Estimates, from a fitted model

Table. ML-estimated Young's modulus [GPa].
Hf1.77Ni2Sn1.23, 193
Ti0.6W0.4C, 521
Yb4C3, 92
Gd2CaAl2O7, 261
Pd0.2531Ni0.7594Mn0.975Te1.0125, 74
Si0.31Ge0.69 (P6_3/mmc, #194), 132
SiB2Ru2, 337
Ge3Ir2 (P-3m1, #164), 160